Estimated by a model fitted to DFT

With surrogate r2SCAN+rVV10, we obtain for Ca(001) on ZrO2(111) (baddeleyite structure) (remark: this method failed a lab check: a work of adhesion's change between two substrates) a W_sep of 1.1 J/m^2.
Calculations on P6/mmm ThNi2(0001) on Fm-3m ScS(100) with surrogate r2SCAN+rVV10 yield a W_sep of 2.2 J/m^2.
With surrogate r2SCAN+rVV10, we obtain for a Fm-3m LaSb (100)/F-43m BP (111)B stack (remark: this method failed a lab check: work of separation) a W_sep of 1.2 J/m^2.
With surrogate r2SCAN+rVV10, we obtain for a Pm-3n V3Si (110)/Fm-3m CoSi2 (110) stack a W_sep of 4.5 J/m^2.
Calculations on a P4/nmm ZrSiSe (001)/R-3c TeO3 (01-12) stack with surrogate r2SCAN+rVV10 (remark: this method failed a lab check: work of separation) yield a W_sep of 1.1 J/m^2.
Calculations on a Pm-3m Ti3InN (100)/R-3m CsICl2 (11-20) stack with surrogate r2SCAN+rVV10 (remark: this method failed a lab check: work of separation) yield a W_sep of 1.4 J/m^2.
Calculations on a Pm-3m PrHg (110)/Pnma Ir3Si4 (100) stack with surrogate r2SCAN+rVV10 yield a W_sep of 2.6 J/m^2.
With surrogate r2SCAN+rVV10, we obtain for a P-3m1 Ta2C (01-11)/P-421c Pd4S (100) stack a W_sep of 3.9 J/m^2.
Calculations on a Pnma GeSe (100)/Pnma CuSbS2 (001) stack with surrogate r2SCAN+rVV10 yield a W_sep of 0.4 J/m^2.
With surrogate r2SCAN+rVV10, we obtain for Pm-3m LaZn(111) on R-3c Al2O3(0001) (remark: this method failed a lab check: work of separation) a W_sep of 2.1 J/m^2.
Calculations on Pm-3m TaIr3(100) on R3c BiFeO3(11-20) with surrogate r2SCAN+rVV10 (remark: this method failed a lab check: work of separation) yield a W_sep of 3.2 J/m^2.
With surrogate r2SCAN+rVV10, we obtain for an I4/mmm In (001)/P4/mmm TiAlN2 (110) [rock salt (100)] stack a W_sep of 0.9 J/m^2.
With surrogate r2SCAN+rVV10, we obtain for Pm-3m ScF3(110) on Pbam Pb3O4(100) a W_sep of 0.8 J/m^2.
With surrogate r2SCAN+rVV10, we obtain for a P-6m2 ZrTe (10-10)/Pm-3m LaMg (110) stack a W_sep of 1.5 J/m^2.
Calculations on Fd-3m LaNi2(100) on I222 Ag2BaSnSe4(001) with surrogate r2SCAN+rVV10 (remark: this method failed a lab check: work of separation) yield a W_sep of 2.3 J/m^2.
With surrogate r2SCAN+rVV10, we obtain for a Fd-3m Fe3O4 (100)/I4/mmm PbF4 (001) stack (remark: this method failed a lab check: work of separation) a W_sep of 5 J/m^2.